Estimated by a model fitted to DFT

At the estimated r²SCAN+rVV10 level, Rh(111) on SrO(110) (rock salt structure) (remark: this method failed a lab check: a work of adhesion's change between two substrates) shows an ideal work of separation of 1.55 J m⁻².